{"compound": "aluminum antimonide/MgS0.4375Se0.1875Te0.375 heterojunction, coherently strained to (001)-oriented In0.875Al0.125As", "method": "ML-HSE06 with spin–orbit coupling", "remark": "this method failed a lab check", "conduction band step from AlSb to MgS0.4375Se0.1875Te0.375 [eV]": -0.13}
{"compound": "ZnxCd1−xTe (x = 0.1875)/indium arsenide heterojunction, coherently strained to (110)-oriented InAs0.6875Sb0.3125", "method": "ML-HSE06 with spin–orbit coupling", "remark": "this method failed a lab check", "conduction band step from Zn0.1875Cd0.8125Te to InAs [eV]": -1.28}
{"compound": "MgS1−xTex (x = 0.6875)/In0.8125Al0.1875As0.75Sb0.25 heterojunction, coherently strained to (001)-oriented InP", "method": "ML-HSE06 with spin–orbit coupling", "remark": "this method failed a lab check", "conduction band step from MgS0.3125Te0.6875 to In0.8125Al0.1875As0.75Sb0.25 [eV]": -1.08}
{"compound": "AlxGa1−xP (x = 0.3125)/AlxGa1−xAs (x = 0.25) heterojunction, coherently strained to (001)-oriented AlAs0.4375P0.5625", "method": "ML-HSE06 with spin–orbit coupling", "remark": "this method failed a lab check", "conduction band step from Al0.3125Ga0.6875P to Al0.25Ga0.75As [eV]": 0.27}